* Sc2TlBiO6 (P-1): ML-DFT-r2SCAN static εr 30.6
* amorphous 88.7Ta2O5·11.3TiO2: ML-DFT-r2SCAN (remark: a learned potential made the glass) static relative permittivity 19.8
* Mg4Nb2O9 (P-3c1), interstitial H: an ML model of the study of a defect (r2SCAN, against HSE06's band edges) (remark: further charges may be stable) formation energy of the defect with the Fermi level at mid-gap, under growth conditions that favour it 0.54 eV
* Au3Fe20B6 (Fm-3m), single Fe ↔ Au site swap, charge: 0: ML-DFT-r2SCAN formation energy of a pair of neighbouring anti-site defects 0.22 eV
* BiAs3 (P4_32_12): ML-DFT-r2SCAN static εr 26.4
* R-3m Ti5Al2C3(0001) on C2/m Ga2O3(100): ML-r2SCAN+rVV10 (remark: this method failed a lab check) interfacial work of separation 2.97 J m-2
* InAs (100)–YGa2 interface: ML-r2SCAN with HSE06 band edges (remark: this method failed a lab check) electron barrier height -0.59 eV
* La3CrMoSe6S3 (11-20) (P6_3/m), from the bulk band edges: ML-DFT-r2SCAN ionization energy 4.44 eV
* Er2Mn2O7 (P2_1/c): ML-DFT-r2SCAN (remark: without LO-TO splitting) highest optical phonon frequency at Γ 765 1/cm
* Rb3NbSe4 (I-43m), Se vacancy: ML-DFT-HSE06 (remark: further charges may be stable) charge-state transition level (0/-1) referenced to the VBM 2.83 eV
* TaC on GaAs(110): ML-DFT-r2SCAN interface energy per unit area 1.22 J m-2
* BaSc2GeS6 (P1), 300 K: ML-DFT-r2SCAN lattice thermal conductivity κ_pure of isotopically pure material 1.14 W m⁻¹ K⁻¹